Machine-learning estimates, not calculations

Au(001)/ZnF<sub>2</sub>(100) (rutile structure) was studied in ML-r2SCAN+rVV10 (remark: this method has passed no lab check, and failed one on pairs that react), where its work of separation equals 0.4 J/m².